# A fitted model's guesses (not first-principles results)

According to ML-r²SCAN, a dilute Au dopant in ω-Hf has a solution enthalpy referenced to the pure solute element of -0.45 eV.

At the ML-r²SCAN level, a dilute Si dopant in bcc Co shows a solution enthalpy referenced to the pure solute element of -1.18 eV.

According to ML-r²SCAN, a dilute V dopant in Ir (Fm-3m) has a solution enthalpy referenced to the pure solute element of -2.01 eV.

According to ML-r2SCAN+rVV10, a dilute Nb dopant in C (R-3m) has a solution enthalpy referenced to the pure solute element of 4.54 eV.

According to ML-r²SCAN, a dilute Cr dopant in Ag (Fm-3m) has a solution enthalpy referenced to the pure solute element of 0.70 eV.

According to ML-r2SCAN+rVV10, a dilute Ga dopant in Bi (R-3m) has a solution enthalpy referenced to the pure solute element of 0.59 eV.

At the ML-r²SCAN level, a dilute Mn dopant in bcc W shows a solution enthalpy referenced to the pure solute element of 0.63 eV.